## Hg2B2O5 (P21/c, #14), (001) face
ML-RPBE results
adsorption energy of atomic oxygen at the GGA-RPBE level: 3.81 eV

## HoCo2Ge2 (I4/mmm), (103) surface
ML-RPBE results
OH adsorption energy (RPBE): -0.78 eV

## Ti2SiCu2 (P4/nmm, #129), (110) face
ML-BEEF-vdW, on RPBE's structures results
CO adsorption energy (BEEF-vdW): -2.24 eV

## MgCrAs (P-62m, #189), (11-21) face
ML-r2SCAN meta-GGA results
ΔE_S* (r2SCAN): -2.19 eV

## SrPd5 (P6/mmm), (10-11) surface
ML-r2SCAN meta-GGA results
ΔE_O* (r2SCAN): 0.21 eV

## Cr3GaS6 (I41/amd, #141), (102) face
ML-r2SCAN meta-GGA results
ΔE_H* (r2SCAN): -0.04 eV

## NiCu5SnPd (Pm), (100) surface
ML-RPBE results
adsorption energy of atomic hydrogen at the GGA-RPBE level: -0.26 eV

## InCoPr (P-62m, #189), (11-21) face
ML-RPBE results
CO adsorption energy (RPBE): -1.85 eV

## RuRh3Zr (Pm-3m, #221), (100) face
ML-RPBE results
adsorption energy of atomic hydrogen at the GGA-RPBE level: -0.62 eV

## ZnB4O7 (Pmn21), (010) surface
ML-RPBE results
adsorption energy of atomic sulfur at the GGA-RPBE level: 1.36 eV

## Mg4NpGe2 (Pnnm, #58), (100) face
ML-RPBE results
adsorption energy of atomic hydrogen at the GGA-RPBE level: -0.41 eV

## CrNb4TiBa9O24 (Cm, #8), (001) face
an ML model of the study of adsorption in HSE06+D4 (starting from r2SCAN's structures) results
E_ads of CO (HSE06+D4): -0.55 eV

## VAl2Ta (P4/mmm), (001) surface
an ML model of the study of adsorption in HSE06 (starting from r2SCAN's structures) results
energy of hydrogen adsorption with the Heyd–Scuseria–Ernzerhof (HSE06) functional: -0.66 eV

## Zn4CuRhLa2 (Amm2, #38), (010) face
ML-RPBE results
CO adsorption energy (RPBE): -1.20 eV

## Mn2Rh5Ga4Sb4 (Amm2), (100) surface
ML-RPBE results
adsorption energy of atomic carbon at the GGA-RPBE level: 3.24 eV

## Th6Co16Si7 (Fm-3m), (110) surface
an ML model of the study of adsorption in HSE06 (starting from r2SCAN+rVV10's structures) results
energy of adsorption of CO from the Heyd–Scuseria–Ernzerhof (HSE06) functional: -2.72 eV